Predictions of a model fitted to DFT for possibly hypothetical materials (not simulated directly).

Co2Cu5SbMoO10 (space group P4_2/mmc); ML-r2SCAN meta-GGA; reflectivity (450 nm) 20.5 %
YFe2Si (space group Pnma); ML-r2SCAN meta-GGA; reflectivity (450 nm) 48.8 %